Estimates, from a fitted model

compound | ML-estimated energy gap [eV]
CsGaSi2O6: 6.4
MgS0.57O0.43: 5.1
CuBS1.9Se0.1: 3.4
GaBaO2: 3.9
Mo2TiBaO9 (No. 4): 2.7
Cu1.93Zn0.392Hg0.588Si1.03Se4: 1.4
Cu3Sb0.95P0.05Se3: 1.1
DyHg4B3O10 (Cm): 3.0
Ni6Ti3Ba2Zr2O18: 2.4
Y2SSe2: 2.4
SmNaRb2I6: 3.3
PdCs2Br4: 1.9
Ba2Se3: 1.8
CdK2Ge3Se8 (No. 19): 2.3
Ba3B2Se6: 2.6
Tl2Rb0.06In1.94TeS3: 2.0
BiLiO3 (No. 148): 2.6
Mg0.2Mn0.8GeN2: 2.8
Ag2GeS2Se (Cmc21): 1.7
Zn4.8GaSn0.2O7: 3.1
Cu1.85Zn0.66Cd0.418Hg0.022GaS4.1: 2.0
V2Rb3AsS11: 1.7
Ag1.5Cu0.5ZnGeTe4: 0.73
TlSe0.06S0.94: 1.2
SnSrS3: 1.7
Cu5S2Cl2O8 (P21/c): 3.2
BaAsS2F: 2.7
YCsS2O8: 7.6
Zn0.9Fe0.1S: 3.0
KAs5BaO9: 3.6
InBa2LiS4 (No. 11): 3.1
CoAsTeO: 1.0